Surrogate-model predictions

{"formula": "monoclinic hafnium(IV) oxide", "sg": "P2₁/c, #14", "case": "Hf-site Ta next to Hf-site Ti", "xc": "ML-estimated DFT-HSE06", "remark": "shallow levels aren't counted", "transition level below conduction band (+2/+1) [eV]": 5.58}